# Values estimated by a neural network for possibly hypothetical materials

formula	functional	remark	result
amorphous Ho0.6In0.4O1.5 on GaN	ML-r2SCAN with hybrid band edges	a learned potential made the glass; this method failed a lab check; 4f levels left out	conduction band offset (Ho$_{0.6}$In$_{0.4}$O$_{1.5}$ relative to GaN) -0.28 eV
a-Ge$_{0.9}$Al$_{0.1}$O$_{1.95}$/GaN	ML-r2SCAN with hybrid band edges	a learned potential made the glass; this method failed a lab check	conduction band offset (Ge$_{0.9}$Al$_{0.1}$O$_{1.95}$ relative to GaN) 1.10 eV
a-Lu$_{2}$O$_{3}$/4H-SiC	ML-r2SCAN with hybrid band edges	a learned potential made the glass; this method failed a lab check	conduction band offset (Lu$_{2}$O$_{3}$ relative to 4H-SiC) -0.09 eV
amorphous Si0.9Hf0.1O2 on monolayer MoS2	ML-r2SCAN with hybrid band edges	a learned potential made the glass; this method failed a lab check	conduction band offset (Si$_{0.9}$Hf$_{0.1}$O$_{2}$ relative to MoS$_{2}$) 3.13 eV
a-MgO$_{0.86}$N$_{0.1}$/4H-SiC	ML-r2SCAN with hybrid band edges	a learned potential made the glass; this method failed a lab check	conduction band offset (Mg$_{1}$O$_{0.86}$N$_{0.1}$ relative to 4H-SiC) -0.79 eV
a-Sr$_{0.7}$Mg$_{0.3}$O/GaN	ML-r2SCAN with hybrid band edges	a learned potential made the glass; this method failed a lab check	conduction band offset (Sr$_{0.7}$Mg$_{0.3}$O$_{1}$ relative to GaN) 1.18 eV
a-Sc$_{2}$Zr$_{2}$O$_{7}$/Ge	ML-r2SCAN with hybrid band edges	a learned potential made the glass; this method failed a lab check	conduction band offset (Sc$_{2}$Zr$_{2}$O$_{7}$ relative to Ge) 2.39 eV
a-Zn$_{0.8}$Ga$_{0.2}$O$_{1.1}$/4H-SiC	ML-r2SCAN with hybrid band edges	a learned potential made the glass; this method failed a lab check	conduction band offset (Zn$_{0.8}$Ga$_{0.2}$O$_{1.1}$ relative to 4H-SiC) -1.67 eV
a-Ta$_{0.6}$Mg$_{0.4}$O$_{1.9}$/InGaAs$_{2}$	ML-r2SCAN with hybrid band edges	a learned potential made the glass; this method failed a lab check	conduction band offset (Ta$_{0.6}$Mg$_{0.4}$O$_{1.9}$ relative to InGaAs$_{2}$) 2.54 eV
a-TbO$_{1.29}$N$_{0.14}$/Si$_{3}$Ge	ML-r2SCAN with hybrid band edges	a learned potential made the glass; this method failed a lab check; 4f levels left out	conduction band offset (Tb$_{1}$O$_{1.29}$N$_{0.14}$ relative to Si$_{3}$Ge) 1.61 eV
amorphous Ge1O1.22N0.52 on InGaAs2	ML-r2SCAN with hybrid band edges	a learned potential made the glass; this method failed a lab check	conduction band offset (Ge$_{1}$O$_{1.22}$N$_{0.52}$ relative to InGaAs$_{2}$) 1.42 eV
a-Al$_{0.8}$Er$_{0.2}$O$_{1.5}$/Ge	ML-r2SCAN with hybrid band edges	a learned potential made the glass; this method failed a lab check; 4f levels left out	conduction band offset (Al$_{0.8}$Er$_{0.2}$O$_{1.5}$ relative to Ge) 2.84 eV
amorphous Al0.9Nd0.1O1.09N0.27 on Si	ML-r2SCAN with hybrid band edges	a learned potential made the glass; this method failed a lab check; 4f levels left out	conduction band offset (Al$_{0.9}$Nd$_{0.1}$O$_{1.09}$N$_{0.27}$ relative to Si) 1.43 eV
a-P$_{0.8}$Hf$_{0.2}$O$_{2.4}$/Si	ML-r2SCAN with hybrid band edges	a learned potential made the glass; this method failed a lab check	conduction band offset (P$_{0.8}$Hf$_{0.2}$O$_{2.4}$ relative to Si) 3.56 eV
amorphous Nb0.8Ga0.2O2.3 on 4H-SiC	ML-r2SCAN with hybrid band edges	a learned potential made the glass; this method failed a lab check	conduction band offset (Nb$_{0.8}$Ga$_{0.2}$O$_{2.3}$ relative to 4H-SiC) -0.09 eV
a-Al$_{0.7}$Si$_{0.3}$O$_{1.65}$/Si	ML-r2SCAN with hybrid band edges	a learned potential made the glass; this method failed a lab check	conduction band offset (Al$_{0.7}$Si$_{0.3}$O$_{1.65}$ relative to Si) 1.86 eV
a-P$_{0.7}$Al$_{0.3}$O$_{2.2}$/4H-SiC	ML-r2SCAN with hybrid band edges	a learned potential made the glass; this method failed a lab check	conduction band offset (P$_{0.7}$Al$_{0.3}$O$_{2.2}$ relative to 4H-SiC) 3.79 eV
a-Sm$_{0.8}$Mg$_{0.2}$O$_{1.4}$/GaN	ML-r2SCAN with hybrid band edges	a learned potential made the glass; this method failed a lab check; 4f levels left out	conduction band offset (Sm$_{0.8}$Mg$_{0.2}$O$_{1.4}$ relative to GaN) 1.25 eV
a-B$_{0.8}$Hf$_{0.2}$O$_{1.6}$/GaN	ML-r2SCAN with hybrid band edges	a learned potential made the glass; this method failed a lab check	conduction band offset (B$_{0.8}$Hf$_{0.2}$O$_{1.6}$ relative to GaN) 3.85 eV
a-Be$_{2}$Ta$_{2}$O$_{7}$/GaP	ML-r2SCAN with hybrid band edges	a learned potential made the glass; this method failed a lab check	conduction band offset (Be$_{2}$Ta$_{2}$O$_{7}$ relative to GaP) 1.05 eV
a-YTaO$_{4}$/GaN	ML-r2SCAN with hybrid band edges	a learned potential made the glass; this method failed a lab check	conduction band offset (YTaO$_{4}$ relative to GaN) 1.56 eV
a-Be$_{0.8}$Si$_{0.2}$O$_{1.2}$/GaN	ML-r2SCAN with hybrid band edges	a learned potential made the glass; this method failed a lab check	conduction band offset (Be$_{0.8}$Si$_{0.2}$O$_{1.2}$ relative to GaN) 3.45 eV
a-Zr$_{0.8}$Dy$_{0.2}$O$_{1.9}$/4H-SiC	ML-r2SCAN with hybrid band edges	a learned potential made the glass; this method failed a lab check; 4f levels left out	conduction band offset (Zr$_{0.8}$Dy$_{0.2}$O$_{1.9}$ relative to 4H-SiC) 0.29 eV
a-Hf$_{0.7}$La$_{0.3}$O$_{1.35}$N$_{0.34}$/GaN	ML-r2SCAN with hybrid band edges	a learned potential made the glass; this method failed a lab check	conduction band offset (Hf$_{0.7}$La$_{0.3}$O$_{1.35}$N$_{0.34}$ relative to GaN) 1.44 eV